ZrNb2Te6 (P-31m) | ML-DFT (r2SCAN) | shear modulus G 17.5 GPa